Formula	Space group	System	Method	Remark	Result
Cd3Nb in contact with amorphous HfO2	-	-	ML-r²SCAN	a learned potential made the glass	ideal work of separation with unrelaxed surfaces 0.80 J/m²
1L-ZrS3/Nb(110) interface	-	-	ML-r²SCAN+rVV10 with HSE06 band edges	this method failed a lab check	electron barrier height -0.04 eV
KFeMoO5	Pnna	K vacancy	ML-HSE06	further charges may be stable	ε(−/0) − Ev 0.71 eV
rock-salt NaI(110) contacted by cubic TaC(100), coincidence cell 4	-	-	ML-r²SCAN+rVV10 with HSE06 band edges	this method failed a lab check	electron barrier height 1.63 eV
In0.75Al0.1875Ga0.0625As/InAs heterojunction, (001) orientation, at the in-plane lattice constant of GaSb	-	-	ML-HSE06+SOC	this method failed a lab check	CBM of InAs relative to In0.75Al0.1875Ga0.0625As -0.23 eV
Cu	-	dilute Te dopant	ML-r²SCAN	-	solution enthalpy referenced to the pure solute element 1.29 eV
monolayer ZrNCl on PtTe	-	-	ML-r²SCAN+rVV10	-	work of separation without relaxation 0.23 J/m²
CuWO4	Pmc2_1, orthorhombic	-	ML-PBE0	-	optical dielectric constant 4.69
TiHAsO4	P2_1/c, monoclinic	-	ML-HSE06	-	optical dielectric constant 3.93
amorphous As30Ga7Ge4Se59	-	-	an ML model of a learned potential	-	mass density 4.31 g cm⁻³
SrSnO3/Pb0.5Ba0.5TiO3 heterojunction, (001) orientation, at the in-plane lattice constant of KTaO3	-	-	an ML model of a dielectric-dependent hybrid+SOC	this method failed a lab check	CBM of Ba0.5Pb0.5TiO3 relative to SrSnO3 -0.41 eV
BaMg2	Fd-3m	(311) surface	ML-r²SCAN	-	γ_surf 0.58 J/m²